Machine-learning estimates, not calculations

Formula & Functional & Remark & Work of separation [J/m²] \\
\hline
hexagonal FeSn(0001) grown on B2 TmTl(111) & estimated r²SCAN+rVV10 & - & 2.7 \\
cubic CoSi$_{2}$(110) grown on trigonal BaSb$_{2}$O$_{6}$(10-11) & estimated r²SCAN+rVV10 & this method failed a lab check: work of separation & 1.93 \\
TaN(10-10) (P-62m) grown on hexagonal Pt$_{2}$Ge(10-10) & estimated r²SCAN+rVV10 & - & 3.64 \\
RuAl(110)–Sn-ended Zr$_{2}$SnC(0001) interface & estimated r²SCAN+rVV10 & this method has passed no lab check, and failed one on pairs that react & 3.29 \\
cubic PrH$_{2}$(110) grown on chalcopyrite MgGeP$_{2}$(110) & estimated r²SCAN+rVV10 & this method failed a lab check: work of separation & 1.79 \\
Cmcm ScSi(010) on Im-3m Li(100) & estimated r²SCAN+rVV10 & - & 1.3 \\
cubic NaBr(110) grown on cubic ZnSe(110) & estimated r²SCAN+rVV10 & - & 0.63 \\
orthorhombic V$_{3}$B$_{4}$(001) grown on cubic BaF$_{2}$(110) & estimated r²SCAN+rVV10 & this method failed a lab check: work of separation & 0.88 \\
cubic Co$_{2}$MnGa(110) grown on trigonal BaZnO$_{2}$(01-12) & estimated r²SCAN+rVV10 & this method failed a lab check: work of separation & 1.84 \\
rhombohedral Bi$_{2}$Te$_{3}$(0001) grown on hexagonal Al$_{5}$C$_{3}$N(0001) & estimated r²SCAN+rVV10 & - & 0.37 \\
Cmcm VB(010) on Fd-3m MgRh2O4(110) & estimated r²SCAN+rVV10 & this method failed a lab check: work of separation & 4.63 \\
L12 NbRh$_{3}$(110) grown on cubic YMg(110) & estimated r²SCAN+rVV10 & - & 4.51 \\